README: all listed values are machine-learned estimates of what the stated method would give and should not be cited as calculations or measurements. Some random noise has been added.

Question: For an interstitial Ta atom in the interfacial region of YGe/Si(110) (remark: an idealized interface), what is the segregation energy per atom (most stable interface position minus a position inside the semiconductor) in surrogate r2SCAN? Answer: -2.6 eV.
In surrogate r2SCAN, the best-site segregation energy associated with the Be_Ge substitutional defect at the Ge(001) face beneath a layer of Ru (remark: an idealized interface) is -0.9 eV.
[surrogate r2SCAN] The segregation energy (minimum dopant energy over interface sites minus its energy within the semiconductor) for an interface between ScIr2 and SiGe(110) containing a substitutional Bi atom (remark: an idealized interface) is -1.80 eV.
At the surrogate r2SCAN level, the dopant segregation energy (best interface site relative to the semiconductor interior, negative if the interface is preferred) for the Se_Si substitutional defect at the interface that Si(110) forms with NiP (remark: an idealized interface) is -1.9 eV.
Question: For Mn at an interstitial site at the interface of Si(001) with an overlayer of amorphous Nb2O5 (remark: an idealized interface; a learned potential made the glass), what is the bulk-to-interface transfer energy (dopant energy at the best interface site minus that in the semiconductor) in surrogate r2SCAN? Answer: about -0.6 eV.
For PtGe2 on Ge(111) with a substitutional Al atom at the interface (remark: an idealized interface), the segregation energy (best interface site versus semiconductor bulk, negative values favour pile-up) at the surrogate r2SCAN level of theory is -1.3 eV.
Within the surrogate r2SCAN approximation, the dopant segregation energy (best interface site relative to the semiconductor interior, negative if the interface is preferred) for Te on the Si sublattice at the Si(001) face beneath a layer of NiGa (remark: an idealized interface) takes the value -1.35 eV.
Note that the surrogate r2SCAN bulk-to-interface segregation energy for substitutional Zn at the SiGe(001) face beneath a layer of Mg (remark: an idealized interface) is -1.6 eV.
As for a single Cu interstitial at the interface that SiGe(001) forms with MnSi (remark: an idealized interface), the interface segregation energy (lowest-energy interface site minus semiconductor bulk site) with surrogate r2SCAN comes out at about -1.1 eV.
